TmNb₂N₄ (Cmcm) by ML-r2SCAN, quasi-harmonic to first order -> mean linear thermal expansion at 300 K by r2SCAN 8 10⁻⁶/K
Si/AlAsSb (Sb content 12.5%) interface, (110) orientation, at the in-plane lattice constant of Ge by ML-HSE06 with spin–orbit coupling (remark: this method failed a lab check) -> electron barrier from the first layer into the second 0.4 eV
MgCd₂Se₂S (Cmc2₁), Ni dopant on a Mg site by ML-r2SCAN+rVV10 with HSE06 band edges (remark: further charges may be stable) -> transition level above valence band (0/-1) 2.2 eV
GaN channel with an a-Si₀.₉Al₀.₁O₁.₉ dielectric by ML-r2SCAN with hybrid band edges (remark: a learned potential made the glass; this method failed a lab check) -> electron barrier 4.0 eV
InSbCaS₂ (P2₁/m) by ML-hybrid DFT (HSE06) -> estimated band gap 0.6 eV
TaB₂(101̄2) with a 1T'-MoTe₂(001) overlayer, fit 4 by ML-r2SCAN+rVV10 (remark: this method failed a lab check) -> work of separation 1.5 J/m²
Sn4Sb4Se5S9 (R-3m) by ML-DFT (r2SCAN) -> mean lattice thermal conductivity with one isotope of each element at 300 K by the Boltzmann equation in r2SCAN 1.9 W/(m K)
non-crystalline TiO₂-Nb₂O₅-GeO₂ (molar ratio 55.7:26.6:17.7) by ML-r2SCAN+rVV10 (remark: a learned potential made the glass) -> density 4.2 g/cm³
Ag, Cu in dilute solid solution by ML-DFT (r2SCAN) -> heat of solution from its element 0.4 eV
Al₀.₁₈₇₅Ga₀.₈₁₂₅P₀.₅₆₂₅Sb₀.₄₃₇₅/InP interface, (001) orientation, at the in-plane lattice constant of GaSb by ML-HSE06 with spin–orbit coupling (remark: this method failed a lab check) -> hole barrier from the first layer into the second 0.6 eV
Zn₀.₅₆₂₅Cd₀.₄₃₇₅Se₀.₃₇₅Te₀.₆₂₅/In₀.₆₂₅Ga₀.₃₇₅As₀.₈₁₂₅Sb₀.₁₈₇₅ interface, (110) orientation, at the in-plane lattice constant of GaSb by ML-HSE06 with spin–orbit coupling (remark: this method failed a lab check) -> electron barrier from the first layer into the second -0.9 eV
Li3VS4 (I-42m), temperature: 300 by ML-DFT (r2SCAN) -> mean lattice thermal conductivity with one isotope of each element at 300 K by the Boltzmann equation in r2SCAN 5 W/(m K)
P63/mmc Ta2GaC(0001) on Fdd2 Sr3As4(010) by ML-r2SCAN+rVV10 (remark: this method failed a lab check) -> work of separation 2.5 J/m²
non-crystalline Ga₆₀Ge₂₅Si₁₅ by ML-r2SCAN with HSE06's shift (remark: a learned potential made the glass; this method failed a lab check) -> estimated Tauc gap 0.9 eV
Bi₃In₅Se₁₂ (C2/m) by ML-DFT (r2SCAN) (remark: without LO-TO splitting) -> highest zone-center phonon 221 cm⁻¹
AlAs(110)/ZnO(101̄0) heterojunction by ML-r2SCAN+rVV10 with HSE06 band edges -> valence offset (film less substrate) 1.9 eV
4H-SiC channel with an a-Al₀.₉Sr₀.₁O₁.₅ dielectric by ML-r2SCAN with hybrid band edges (remark: a learned potential made the glass; this method failed a lab check) -> electron barrier 0.9 eV
ordered Mg₀.₂Cd₀.₈Te (I4̄) by ML-hybrid DFT (HSE06) -> formation energy -0.7 eV per atom
TlUH₂Cl₈ (P1̄) by ML-r2SCAN+rVV10 -> hole mass 10 m_e
CsLi2(OH)3 (P21/m), (001) surface, from the bulk band edges by ML-hybrid DFT (HSE06) -> ionization energy 5.5 eV
AlGaSb (Al content 37.5%)/In₀.₆₈₇₅Ga₀.₃₁₂₅As₀.₅₆₂₅Sb₀.₄₃₇₅ interface, (001) orientation, at the in-plane lattice constant of GaSb by ML-HSE06 with spin–orbit coupling (remark: this method failed a lab check) -> hole barrier from the first layer into the second 0.1 eV
Ca (Im3̄m), Cu in dilute solid solution by ML-DFT (r2SCAN) -> heat of solution from its element 0.7 eV
In₀.₆₈₇₅Ga₀.₃₁₂₅As₀.₂₅P₀.₇₅/In₀.₇₅Ga₀.₂₅N₀.₈₇₅Sb₀.₁₂₅ interface, (001) orientation, at the in-plane lattice constant of InP by ML-HSE06 with spin–orbit coupling (remark: this method failed a lab check) -> electron barrier from the first layer into the second -0.5 eV
K₈P₄Se₇S₇ (C2/m) by ML-hybrid DFT (HSE06) -> electronic permittivity 3.8